Machine-learning estimates, not calculations

cubic BAs, arsenic-site carbon next to an interstitial nickel atom (C_{As}–Niᵢ) by surrogate HSE06 hybrid DFT => binding energy (positive if they attract) (C_As(-1) + Ni_i(0) + h⁺ → C_As–Ni_i(0)) 0.52 eV